Surrogate-model predictions

{"compound": "wurtzite ZnO", "space_group": "P63mc", "system": "Cu on the Zn site next to Re on the Zn site", "method": "ML-estimated HSE06", "remark": "shallow levels aren't counted", "+2/+1 level relative to the VBM [eV]": 1.81}
{"compound": "zinc-blende BAs", "system": "first-neighbour pair formed by the Ca-on-B substitution and Zr occupying one B site", "method": "ML-estimated HSE06", "remark": "shallow levels aren't counted", "transition level above valence band (+1/0) [eV]": 0.32}
{"compound": "β-Si3N4", "system": "substitutional zirconium on the silicon sublattice beside a boron atom occupying a silicon site", "method": "ML-estimated HSE06", "remark": "shallow levels aren't counted", "transition level for -1/-2 relative to the VBM [eV]": 4.94}
{"compound": "HfSiO4", "space_group": "I41/amd", "system": "Al on Si's site next to In on Si's site", "method": "surrogate HSE06", "remark": "shallow levels aren't counted", "ε(+1/0) referenced to the valence band edge [eV]": 0.36}
{"compound": "ceria (CeO2)", "system": "one Si atom in place of a host Ce atom with Y at a site normally held by Ce as its nearest neighbour", "method": "ML-estimated HSE06", "remark": "shallow levels aren't counted", "ε(+2/+1) above the valence band maximum [eV]": 0.62}
{"compound": "quartz-type GeO2", "system": "Cl_i defect in the first coordination shell of N at an interstitial site", "method": "estimated HSE06", "remark": "shallow levels aren't counted", "energy of the +3/+2 transition above the valence band top [eV]": 0.27}
{"compound": "α-Al2O3", "space_group": "R-3c", "system": "Cl on O's site next to Sc on Al's site", "method": "estimated HSE06", "remark": "shallow levels aren't counted", "transition level for 0/-1 relative to the VBM [eV]": 7.26}
{"compound": "hexagonal La2O3", "system": "Ga at an O site next to a Ge atom occupying a La site", "method": "surrogate HSE06", "remark": "shallow levels aren't counted", "thermodynamic charge transition level (-4/-5) from the valence band [eV]": 4.88}
{"compound": "zinc-blende AlAs", "system": "extra Co atom between lattice sites next to As on the Al sublattice", "method": "ML-HSE06", "remark": "shallow levels aren't counted", "ε(+3/+2) referenced to the valence band edge [eV]": 0.12}
{"compound": "zinc-blende GaP", "system": "nickel atom at an interstitial site beside cadmium in place of one gallium atom", "method": "estimated HSE06", "remark": "shallow levels aren't counted", "0/-1 thermodynamic level (from VBM) [eV]": 0.97}
{"compound": "hexagonal GaN", "system": "Li_i defect with an interstitial Cr atom as its nearest neighbour", "method": "ML-HSE06", "remark": "shallow levels aren't counted", "ε(+3/+2) above the valence band maximum [eV]": 1.21}
{"compound": "bixbyite Sc2O3", "system": "N substituting for O as a nearest neighbour of the Mo_Sc substitutional defect", "method": "estimated HSE06", "remark": "shallow levels aren't counted", "0/-1 thermodynamic level (from VBM) [eV]": 4.74}
{"compound": "monoclinic ZrO2", "space_group": "P21/c", "system": "Ca substituting for Zr next to the Zr vacancy", "method": "ML-estimated HSE06", "remark": "shallow levels aren't counted", "energy of the -2/-4 transition above the valence band top [eV]": 2.21}
{"compound": "4H-SiC", "system": "Ti substituting for C next to a Zn_Si substitution", "method": "ML-estimated HSE06", "remark": "shallow levels aren't counted", "transition level for 0/-1 relative to the VBM [eV]": 1.69}
{"compound": "diamond (C)", "system": "complex of an Au_C substitution and S on the C site", "method": "ML-predicted HSE06", "remark": "shallow levels aren't counted", "+1/0 charge-state transition energy above the VBM [eV]": 1.95}
{"compound": "monoclinic HfO2", "system": "Mn occupying one Hf site as a nearest neighbour of one Sr atom in place of a host Hf atom", "method": "estimated HSE06", "remark": "shallow levels aren't counted", "ε(-2/-3) above the valence band maximum [eV]": 2.36}
{"compound": "litharge-type SnO", "system": "nearest-neighbour configuration of Sb substituting for Sn and B substituting for Sn", "method": "surrogate HSE06", "remark": "shallow levels aren't counted", "ε(+1/0) above the valence band maximum [eV]": 0.21}
{"compound": "bixbyite Y2O3", "system": "single Y vacancy as a nearest neighbour of an extra C atom between lattice sites", "method": "ML-estimated HSE06", "remark": "shallow levels aren't counted", "energy of the -1/-2 transition above the valence band top [eV]": 4.19}
{"compound": "diamond cubic elemental silicon", "system": "complex of a vanadium interstitial and arsenic on a lattice site", "method": "ML-estimated HSE", "remark": "shallow levels aren't counted", "(+/0) thermodynamic transition level above the valence band edge [eV]": 0.82}
{"compound": "zinc-blende ZnTe", "system": "V_Te vacancy paired with a C_i interstitial", "method": "estimated HSE06", "remark": "shallow levels aren't counted", "transition level above valence band (+1/0) [eV]": 0.68}
{"compound": "bixbyite In2O3", "system": "vacancy on the In sublattice as a nearest neighbour of a vacancy left by a missing In atom", "method": "surrogate HSE06", "remark": "shallow levels aren't counted", "location of ε(0/-1) above the valence band edge [eV]": 1.97}
{"compound": "zinc-blende ZnS", "system": "nearest-neighbor pair of molybdenum replacing a zinc atom and aluminum at a zinc site", "method": "estimated HSE06", "remark": "shallow levels aren't counted", "location of ε(+3/+2) above the valence band edge [eV]": 0.65}
{"compound": "zinc-blende GaAs", "space_group": "F-43m", "system": "F_As-Ga_As complex", "method": "ML-HSE06", "remark": "shallow levels aren't counted", "+2/+1 level, VBM-referenced [eV]": 0.03}
{"compound": "w-AlN", "system": "interstitial Cl atom immediately neighbouring a vacant Al site", "method": "ML-estimated HSE06", "remark": "shallow levels aren't counted", "-1/-2 level, VBM-referenced [eV]": 2.57}
{"compound": "sinoite (Si2N2O)", "system": "first-neighbour pair formed by substitutional Li on the Si site and the La-on-Si substitution", "method": "ML-estimated HSE06", "remark": "shallow levels aren't counted", "thermodynamic -1/-2 level above the valence band [eV]": 2.65}
{"compound": "anatase TiO2", "system": "single H interstitial as a nearest neighbour of substitutional S on the O site", "method": "surrogate HSE06", "remark": "shallow levels aren't counted", "+5/+3 level relative to the VBM [eV]": 1.94}
{"compound": "zinc-blende GaSb", "system": "N on the Sb sublattice paired with Ga on the Sb sublattice at nearest-neighbour distance", "method": "surrogate HSE06", "remark": "shallow levels aren't counted", "0/-1 thermodynamic level (from VBM) [eV]": 0.17}
{"compound": "InGaZnO4", "space_group": "P2/m", "system": "Zr_In-V_In complex, an ordered alloy", "method": "estimated HSE06", "remark": "shallow levels aren't counted", "transition level above valence band (-1/-2) [eV]": 1.2}
{"compound": "HfZrO4", "space_group": "Pc", "system": "one Na atom in place of a host Hf atom and the Zr vacancy side by side, an ordered alloy", "method": "ML-estimated HSE06", "remark": "shallow levels aren't counted", "transition level above valence band (-1/-2) [eV]": 1.64}
{"compound": "2H-MoS2", "system": "single Si atom replacing Mo adjacent to F at a site normally held by S", "method": "ML-estimated HSE06", "remark": "shallow levels aren't counted", "transition level for 0/-1 relative to the VBM [eV]": 0.34}
{"compound": "tetragonal SrTiO3", "space_group": "I4/mcm", "system": "nearest-neighbor pair of an extra, interstitial copper atom and a Ca_Sr substitution", "method": "estimated HSE06", "remark": "shallow levels aren't counted", "thermodynamic charge transition level (+2/+1) from the valence band [eV]": 1.67}
{"compound": "low quartz (SiO2)", "system": "interstitial Fe atom as a nearest neighbour of substitutional Sn on the Si site", "method": "ML-estimated HSE06", "remark": "shallow levels aren't counted", "thermodynamic charge transition level (+1/0) from the valence band [eV]": 3.72}